Compound, Space group, Method, Remark, Minimum lattice thermal conductivity [W/(m K)]
Cr₅Nb₄, "P3̄m1, #164", ML-DFT (r2SCAN), "probably metallic, and in good metals electrons carry most of the heat", 1.0